Estimated by a model fitted to DFT

At the estimated r²SCAN+rVV10 level, bcc tungsten (110) on a trigonal zirconium ditelluride (0001) substrate shows a work of separation of 1.42 J/m².